Values estimated by a neural network for real and hypothetical materials

With ML-HSE06 hybrid DFT, we obtain for NaAg4Mg4Zn5BeAl5Te20 (I-4, no. 82) an estimated bandgap of 2.4 eV. Calculations on Sr3HfAl4GaCuO13 (Pmn21, no. 31) with ML-GW (G0W0@r²SCAN) yield an estimated bandgap of 3.7 eV. With ML-HSE06 hybrid DFT, we obtain for B11H9BrS4 (P21, no. 4) an estimated bandgap of 4.1 eV. With ML-HSE06 hybrid DFT, we obtain for Li2HfO3 (P63/mcm) an estimated bandgap of 5.8 eV. With ML-GW (G0W0@r²SCAN), we obtain for Th3SnO8 (P2/c, no. 13) an estimated bandgap of 5.6 eV. With ML-HSE06 hybrid DFT, we obtain for NiAg2(CN)8·8H2O (P-1, no. 2) an estimated bandgap of 4.5 eV. With ML-HSE06 hybrid DFT, we obtain for Cs3U2NpAs6 (C2/m, no. 12) an estimated bandgap of 0.9 eV. Calculations on Ca4RuPt3 (P2/c, no. 13) with ML-HSE06 hybrid DFT yield an estimated bandgap of 0.0 eV. With ML-HSE06 hybrid DFT, we obtain for Na2AgO(NO3) (Pca21, no. 29) an estimated bandgap of 2.4 eV. Calculations on Sc3Nb9Te6N2 (Pmmn, no. 59) with ML-HSE06 hybrid DFT yield an estimated bandgap of 0.0 eV. With ML-HSE06 hybrid DFT, we obtain for K2USnTe4 (P2/m, no. 10) an estimated bandgap of 1.2 eV. With ML-HSE06 hybrid DFT, we obtain for Au3Sn2Ge3P6 (I-43m, no. 217) an estimated bandgap of 0.6 eV. With ML-HSEsol, we obtain for Sn2Sb2O7 (Fd-3m, no. 227) an estimated bandgap of 0.7 eV. With ML-HSE06 hybrid DFT, we obtain for Nd8Ni4O17 (Pc) (remark: 4f levels left out) an estimated bandgap of 0.6 eV. With ML-HSE06 hybrid DFT, we obtain for Eu3GeW18O50 (P4/nmm) an estimated bandgap of 0.0 eV. Calculations on Hg2Ti3O8 (R-3m, no. 166) with ML-HSE06 hybrid DFT yield an estimated bandgap of 2.9 eV. Calculations on Sc2Ta2O7I2 (C2/m, no. 12) with ML-HSE06 hybrid DFT yield an estimated bandgap of 2.4 eV. Calculations on AlPaO4 (I41/amd) with ML-GW (G0W0@HSE06) yield an estimated bandgap of 5.4 eV. Calculations on ordered Cs0.75Rb0.25SnIO6 (P3m1, no. 156) with an ML model of an optimally tuned hybrid with spin-orbit coupling yield an estimated bandgap of 4.5 eV. With ML-GW (G0W0@r²SCAN), we obtain for AuAlS2 (R-3m, no. 166) an estimated bandgap of 2.7 eV. Calculations on MgHgZnF6 (P-31c, no. 163) with ML-HSE06 hybrid DFT yield an estimated bandgap of 4.6 eV. Calculations on RbSbS2 (Pbcm, no. 57) with ML-HSE06 hybrid DFT yield an estimated bandgap of 2.6 eV. Calculations on BaMn(CO3)2 (R-3m, no. 166) with ML-HSE06 hybrid DFT yield an estimated bandgap of 5.2 eV. Calculations on Rb2TiSe2S (P-1, no. 2) with ML-HSE06 hybrid DFT yield an estimated bandgap of 2.3 eV.